Estimates from a network trained on simulations for possibly hypothetical materials.

CdZnGe2P4 in I-4, Sb on Ge's site
functional: an ML model of the study of a defect (r2SCAN, against HSE06's band edges)
remark: further charges may be stable
defect's formation energy in mid-gap, under the growth that favours it: 1.19 eV

ZnGaPS in R3m, Ge on P's site
functional: an ML model of the study of a defect (r2SCAN, against HSE06's band edges, with one trapped carrier's self-interaction removed)
remark: further charges may be stable
defect's formation energy in mid-gap, under the growth that favours it: 0.50 eV

PbTiO<sub>3</sub> in P4mm, no. 99, bromine-on-oxygen substitution, in the growth that favours it most
functional: ML-r2SCAN with HSE06 band edges
remark: further charges may be stable
formation energy with Fermi level in mid gap: 1.91 eV

CsRbAg<sub>2</sub>HfTe<sub>4</sub> in P2, no. 3, palladium in an interstitial position, in the growth that favours it most
functional: ML-r2SCAN+rVV10 with HSE06 band edges
remark: further charges may be stable
formation energy with Fermi level in mid gap: 1.20 eV